# Estimates from a network trained on simulations for known or invented materials (not calculations)

At the ML-r2SCAN+U level, IrCrAsO6 (P42nm) shows a hole mass of 3.20 m_e.

According to ML-r2SCAN+U+rVV10, tetragonal Tl₂SbOI₅ (I4mm) has a hole mass of 0.71 m_e.

According to ML-r2SCAN+rVV10, cubic Bi₂BeS₄ (Fd3̄m) has a hole mass of 0.74 m_e.

According to ML-r²SCAN, triclinic Ba₁₁GaAgSb₃P₅ (P1̄) has a hole mass of 2.52 m_e.

At the ML-r²SCAN level, monoclinic Cs₂Li₂IrO₄ (C2/m) shows a hole mass of 15.2 m_e.

At the ML-r²SCAN level, trigonal KAlSe₂O₈ (P3̄m1) shows a hole mass of 3.16 m_e.

At the ML-r²SCAN level, tetragonal Sr₂O(O₃) (P4₂) shows a hole mass of 5.8 m_e.

At the ML-r²SCAN level, ZnTc5Ge2SeS9 (F-43m) shows a hole mass of 2.68 m_e.

According to ML-r2SCAN+rVV10, triclinic Si₃₂H₃₆N₂ (P1̄) has a hole mass of 1.80 m_e.

According to ML-r2SCAN+rVV10, monoclinic K₅NaInRhI₁₂ (C2/m) has a hole mass of 2.92 m_e.

At the ML-r2SCAN+rVV10 level, monoclinic RbTaTeAsCl₇ (P2/c) shows a hole mass of 3.4 m_e.

At the ML-r2SCAN+rVV10 level, orthorhombic BaYAgTe₂Se (Cmcm) shows a hole mass of 0.50 m_e.

At the ML-r²SCAN level, Ba8Sr7CaTi16O48 (I4/mmm) shows a hole mass of 2.03 m_e.

At the ML-r2SCAN+U+rVV10 level, monoclinic KAgMo₃Br₆Cl₆ (Cc) shows a hole mass of 6.7 m_e.

At the ML-r2SCAN+rVV10 level, monoclinic CsTb₂HfAgTe₃Se₃ (Pc) shows a hole mass of 0.45 m_e.

According to ML-r2SCAN+rVV10, triclinic C₉H₆Br₄N₄O₂ (P1̄) has a hole mass of 5.7 m_e.